Output of a DFT surrogate for possibly hypothetical materials (not simulated directly)

* tetragonal MgZn2Ga intermetallic (space group No. 123): ML-DFT-r2SCAN optical dielectric constant (imaginary part, 633 nm) 31.5
* hexagonal BaPt4Al6 intermetallic (space group No. 187): ML-DFT-r2SCAN optical dielectric constant (imaginary part, 633 nm) 14.6
* monoclinic Mg2Ga2Cu3Te6Au12 (space group No. 12): ML-DFT-r2SCAN optical dielectric constant (imaginary part, 633 nm) 16.9
* orthorhombic strontium gold phosphide Sr6Au2P (space group No. 58): ML-DFT-r2SCAN optical dielectric constant (imaginary part, 633 nm) 6.8
* hexagonal Zr3IrRuPZn3 (space group No. 174): ML-DFT-r2SCAN optical dielectric constant (imaginary part, 633 nm) 24.2
* monoclinic Sc3Cu2Ga4 intermetallic (space group No. 12): ML-DFT-r2SCAN optical dielectric constant (imaginary part, 633 nm) 16.2
* orthorhombic Y2Co2Cu intermetallic (space group No. 71): ML-DFT-r2SCAN optical dielectric constant (imaginary part, 633 nm) 22.0
* tetragonal Ca2LaMg2 intermetallic (space group No. 127): ML-DFT-r2SCAN optical dielectric constant (imaginary part, 633 nm) 9.9